A fitted model's guesses for possibly hypothetical materials (not simulated directly):

| Crystal | Theory | Remark | Result |
|---|---|---|---|
| Pt(111) on RuSi(110) (caesium chloride structure) | ML-r2SCAN+rVV10 | this method failed a lab check | work of separation (WoS) 4.2 J m⁻² |
| Pnma NaMgF3(001) on P21/c SrBiO3(10-1) | ML-r2SCAN+rVV10 with HSE06 band edges | - | ΔE_v (NaMgF3 relative to SrBiO3) -4.8 eV |